Surrogate-model predictions

crystal  functional  remark  interfacial work of separation [J m-2]
Ce(001) on HfO2(110) (polar orthorhombic hafnia structure)  estimated r²SCAN+rVV10  this method failed a lab check: a work of adhesion's change between two substrates  1.97
P63/mmc Ho(10-10) on Cmcm NiB(010)  estimated r²SCAN+rVV10  -  3.4
P4/mmm FePt(001) on R3m NiS(11-20)  estimated r²SCAN+rVV10  -  3.37
P-6m2 WC(10-10) on Fm-3m Al(111)  estimated r²SCAN+rVV10  -  3.62
Fd-3m LuRh2(100) on Fm-3m Ca(110)  estimated r²SCAN+rVV10  -  2.71
Fm-3m niobium carbide (100)/I-43d Sc4C3(100) stack  estimated r²SCAN+rVV10  this method failed a lab check: work of separation  2.61
P6/mmm ThNi2(10-11)/R-3m cadmium chloride (0001) stack  estimated r²SCAN+rVV10  this method failed a lab check: work of separation  0.51
P-3m1 SrMg2N2(10-11)/Fm-3m lithium chloride (100) stack  estimated r²SCAN+rVV10  -  0.64
P4/nmm BiOBr(001) on P-4m2 Si3Ge(110) [diamond structure (100)]  estimated r²SCAN+rVV10  -  0.32
Pm-3m cesium auride (110)/Cmc21 Ag2GeS3(010) stack  estimated r²SCAN+rVV10  -  0.68
Im-3m radium(110)/P-6m2 tungsten carbide (10-10) stack  estimated r²SCAN+rVV10  -  2.2
Fm-3m Co(100) on Pm-3m BaSnO3(110)  estimated r²SCAN+rVV10  this method failed a lab check: work of separation  2
Fd-3m PrPt2(110)/Cmcm CaAg(001) stack  estimated r²SCAN+rVV10  -  2.28
P63/mcm Hf5Si3(10-10)/Fm-3m iridium(100) stack  estimated r²SCAN+rVV10  -  6.4
Cmcm YGe(001)/P4/mmm iron platinum (001) stack  estimated r²SCAN+rVV10  -  3.23
Pm-3n trivanadium silicide (110)/Cc gallium(III) selenide (010) stack  estimated r²SCAN+rVV10  this method failed a lab check: work of separation  3.27
P6/mmm LaCu2(10-11)/R-3c iridium trifluoride (10-14) stack  estimated r²SCAN+rVV10  this method failed a lab check: work of separation  3.8
Pm-3m ErMg(110)/P6/mmm zirconium diboride (0001) stack  estimated r²SCAN+rVV10  -  4.21
Pm-3m LaMg(110)/Cmcm Ca3VN3(001) stack  estimated r²SCAN+rVV10  this method failed a lab check: work of separation  1.57
Fd-3m LaPt2(111)/Pm-3m NbIr3(111) stack  estimated r²SCAN+rVV10  -  3.88
I-42d silver gallium selenide (103)/P21/c barium orthotitanate (010) stack  estimated r²SCAN+rVV10  -  0.81
I4/mcm Ba3TiS5(001)/Fm-3m potassium fluoride (100) stack  estimated r²SCAN+rVV10  -  0.35
I4/mcm Ta5Ge3(101) on P42/mnm MoO2(100)  estimated r²SCAN+rVV10  -  2.47
Cmcm yttrium monosilicide (010)/R-3m thorium(IV) nitride (01-15) stack  estimated r²SCAN+rVV10  this method failed a lab check: work of separation  1.26